Machine-learning estimates for real and hypothetical materials (not first-principles results)

ML-DFT (r2SCAN) run on SrGeP [P4/nmm, tetragonal] finished: room-temperature resistivity = 47 micro-ohm cm
ML-r2SCAN with HSE06 band edges run on TiFe on Ge(100) (remark: this method failed a lab check) finished: electron Schottky barrier = 0.45 eV
ML-DFT (r2SCAN) run on Sr2VPd7P3 [I-4m2, tetragonal] finished: room-temperature resistivity = 64 micro-ohm cm
ML-r2SCAN with HSE06 band edges run on YCuO2 [P63/mmc], F on O's site (remark: further charges may be stable) finished: (-/0) acceptor level above the valence band = 2.67 eV
ML-RPBE run on Ta2CBi [P63/mmc], (0001) surface finished: OH adsorption energy using the revised PBE functional of Hammer, Hansen and Nørskov = -1.06 eV
ML-DFT (r2SCAN) run on Sr3YTi2O9 [P2/m, monoclinic] finished: elastic shear modulus = 79 GPa
ML-DFT (r2SCAN) run on TaTcGe [Amm2, orthorhombic] finished: formation energy = -0.31 eV atom⁻¹
ML-r2SCAN+rVV10 run on amorphous La46Pb37Si17 oxide (remark: a learned potential made the glass) finished: elastic modulus = 50.7 GPa
ML-DFT (r2SCAN) run on Li3PO4 [I-43m], (110) surface, from the bulk band edges finished: E_vac − E_VBM = 6.37 eV
ML-DFT (r2SCAN) run on SrPbGeO4 [P2_12_12_1, orthorhombic] (remark: without LO-TO splitting) finished: ω_max(Γ) = 782 cm⁻¹
ML-hybrid DFT (HSE06) run on K12OS5 [P-62m, hexagonal] finished: estimated Eg = 2.84 eV
ML-r2SCAN+rVV10 with HSE06 band edges run on MgSe2(100)/Ba2ZrO4(001) stack finished: valence band offset ΔEv (positive if lower in the substrate) = 0.26 eV